Surrogate-model predictions

formula, space group, system, functional, result
bulk 2H-WSe2, -, Ca on W's site next to In on W's site, estimated HSE06, E_B (neutral) 0.95 eV
alpha-quartz SiO2, -, silicon vacancy beside a B_Si substitution, surrogate HSE06, binding energy (positive if they attract) (B_Si(-1) + v_Si(-1) → B_Si–v_Si(-2)) 0.37 eV
bixbyite Y2O3, -, P on Y's site next to interstitial Cu, ML-estimated HSE06, fixed-charge binding energy for P_Y(-2) + Cu_i(+1) → P_Y–Cu_i(-1) 2.2 eV
bulk 2H-MoS2, -, 1NN complex of one Cl atom in place of a host S atom with Cr at an interstitial site, ML-HSE06, neutral binding energy 0.53 eV
wurtzite GaN, -, complex of substitutional I on the N site and a vacant Ga site at nearest-neighbour separation, ML-predicted HSE06, energy released by the reaction I_N(+2) + v_Ga(-1) → I_N–v_Ga(+1) 4.35 eV
β-Ga2O3, -, complex of chlorine replacing an oxygen atom and phosphorus on the oxygen site, ML-HSE06, binding energy (positive if they attract) (Cl_O(+1) + P_O(-1) → Cl_O–P_O(0)) 0.5 eV
"Hf0.5Zr0.5O2 in hafnia's polar orthorhombic form, with Hf and Zr in alternate (001) planes", -, Lu substituting for Hf adjacent to Ga occupying one Zr site, ML-predicted HSE06, energy released by the reaction Ga_Zr(-1) + Lu_Hf(-1) → Ga_Zr–Lu_Hf(-2) -0.05 eV
monoclinic HfO2, -, Si at a site normally held by O and the Fe_i defect on neighbouring sites, surrogate HSE06, complex binding energy for total charge +6 -0.5 eV
zinc-blende ZnSe, -, one H atom in an interstitial position and Mg occupying one Zn site on neighbouring sites, ML-HSE06, fixed-charge binding energy (q = -1) 0.2 eV
Si-I, -, single Cu interstitial in the first coordination shell of an extra Na atom between lattice sites, estimated HSE06, binding energy (positive if they attract) (Fermi level at the conduction band's bottom) 0.37 eV
orthorhombic Si2N2O, -, Zr on Si's site next to interstitial Co, ML-predicted HSE06, pair binding energy (Zr_Si(-2) + Co_i(-1) → Zr_Si–Co_i(-3)) 0.08 eV
rhombohedral LaAlO3, R-3c, 1NN complex of Si at a site normally held by Al with one Co atom in an interstitial position, estimated HSE06, "complex binding energy, Si_Al(+1) + Co_i(0) → Si_Al–Co_i(+1) 0.17 eV"